Output of a DFT surrogate for possibly hypothetical materials (not calculations).

ML-r2SCAN with HSE06's shift run on amorphous Se77Ge21Sb2 (remark: a learned potential made the glass; this method failed a lab check) finished: estimated E_Tauc = 1.71 eV
ML-r2SCAN with HSE06's shift run on amorphous Se41As36Ge23 (remark: a learned potential made the glass; this method failed a lab check) finished: estimated E_Tauc = 1.19 eV
ML-r2SCAN with HSE06's shift run on amorphous Ta2O5-TiO2-TeO2 (molar ratio 38.9:43.1:18.1) (remark: a learned potential made the glass; this method failed a lab check) finished: estimated E_Tauc = 4.17 eV
ML-r2SCAN with HSE06's shift run on amorphous Al0.71Si0.17Hf0.12O0.74N0.6 (remark: a learned potential made the glass; this method failed a lab check) finished: estimated E_Tauc = 4.35 eV
ML-r2SCAN with HSE06's shift run on amorphous Li2O-HfO2 (molar ratio 44.9:55.1) (remark: a learned potential made the glass; this method failed a lab check) finished: estimated E_Tauc = 5.49 eV
ML-r2SCAN with HSE06's shift run on amorphous TiO2-B2O3-La2O3 (molar ratio 70.1:27.3:2.6) (remark: a learned potential made the glass; this method failed a lab check) finished: estimated E_Tauc = 4.19 eV
ML-r2SCAN with HSE06's shift run on amorphous ZrO2-Ta2O5-SiO2 (molar ratio 48.2:20.5:31.3) (remark: a learned potential made the glass; this method failed a lab check) finished: estimated E_Tauc = 5.02 eV
ML-r2SCAN with HSE06's shift run on amorphous Ga29Ge9Se52S10 (remark: a learned potential made the glass; this method failed a lab check) finished: estimated E_Tauc = 1.74 eV
ML-r2SCAN with HSE06's shift run on amorphous Al0.34Hf0.34Y0.32O1.36N0.2 (remark: a learned potential made the glass; this method failed a lab check) finished: estimated E_Tauc = 4.43 eV
ML-r2SCAN with HSE06's shift run on amorphous Na2O-Ta2O5-TiO2 (molar ratio 34.2:32.5:33.3) (remark: a learned potential made the glass; this method failed a lab check) finished: estimated E_Tauc = 4.45 eV
ML-r2SCAN with HSE06's shift run on amorphous B0.62Si0.38O1.31N0.25 (remark: a learned potential made the glass; this method failed a lab check) finished: estimated E_Tauc = 5.78 eV
ML-r2SCAN with HSE06's shift run on amorphous HfO2-SiO2-Al2O3 (molar ratio 67.7:24.7:7.5) (remark: a learned potential made the glass; this method failed a lab check) finished: estimated E_Tauc = 5.76 eV
ML-r2SCAN with HSE06's shift run on amorphous GeO2/Al2O3-doped SiO2 (9.2 mol% GeO2 and 2.6 mol% Al2O3) (remark: a learned potential made the glass; this method failed a lab check) finished: estimated E_Tauc = 6.42 eV
ML-r2SCAN with HSE06's shift run on amorphous As49Te32Se19 (remark: a learned potential made the glass; this method failed a lab check) finished: estimated E_Tauc = 0.88 eV
ML-r2SCAN with HSE06's shift run on amorphous Hf45Ta26Bi17Te12 oxide (remark: a learned potential made the glass; this method failed a lab check) finished: estimated E_Tauc = 4.22 eV
ML-r2SCAN with HSE06's shift run on amorphous Te89Pb11 oxide (remark: a learned potential made the glass; this method failed a lab check) finished: estimated E_Tauc = 3.56 eV
ML-r2SCAN with HSE06's shift run on amorphous Te64Sb23As13 (remark: a learned potential made the glass; this method failed a lab check) finished: estimated E_Tauc = 0.59 eV
ML-r2SCAN with HSE06's shift run on amorphous La2O3-ZrO2-Ta2O5 (molar ratio 56.9:37.4:5.7) (remark: a learned potential made the glass; this method failed a lab check) finished: estimated E_Tauc = 5.08 eV
ML-r2SCAN with HSE06's shift run on amorphous SiO2-La2O3-BaO-Y2O3 (molar ratio 61.9:15.5:19:3.6) (remark: a learned potential made the glass; this method failed a lab check) finished: estimated E_Tauc = 6.27 eV
ML-r2SCAN with HSE06's shift run on amorphous Y52Hf38Al10 oxide (remark: a learned potential made the glass; this method failed a lab check) finished: estimated E_Tauc = 5.53 eV
ML-r2SCAN with HSE06's shift run on amorphous Si0.73Ca0.27O0.56N0.78 (remark: a learned potential made the glass; this method failed a lab check) finished: estimated E_Tauc = 4.93 eV
ML-r2SCAN with HSE06's shift run on amorphous Bi2O3-doped Nb2O5 (9 mol% Bi2O3) (remark: a learned potential made the glass; this method failed a lab check) finished: estimated E_Tauc = 4.06 eV
ML-r2SCAN with HSE06's shift run on amorphous SnO2-SiO2-GeO2-Al2O3 (molar ratio 42.2:25.9:23.8:8.1) (remark: a learned potential made the glass; this method failed a lab check) finished: estimated E_Tauc = 3.46 eV
ML-r2SCAN with HSE06's shift run on amorphous SiO2-Al2O3-MgO (molar ratio 57.5:14.9:27.6) (remark: a learned potential made the glass; this method failed a lab check) finished: estimated E_Tauc = 6.12 eV